Surrogate-model predictions

| compound | space group | system | theory | remark | result |
|---|---|---|---|---|---|
| silicon | - | nearest-neighbour pair of the Ge_Si substitutional defect and an interstitial Ni atom | ML-HSE06 | - | binding energy (positive if they attract) (Ge_Si(0) + Ni_i(0) → Ge_Si–Ni_i(0)) -0.07 eV |
| zinc-blende CdTe | F-43m | vacancy of Te next to interstitial Mn | ML-estimated HSE06 | shallow levels aren't counted | +2/+1 thermodynamic level (from VBM) 0.67 eV |
| bixbyite In2O3 | - | Be_In substitutional defect immediately neighbouring a vacancy left by a missing In atom | estimated HSE06 | - | fixed-charge binding energy for Be_In(-1) + v_In(0) → Be_In–v_In(-1) 0.62 eV |
| rock-salt MgO | - | As on O's site next to a vacancy of O | estimated HSE06 | - | equilibrium binding energy at mid-gap 1.35 eV |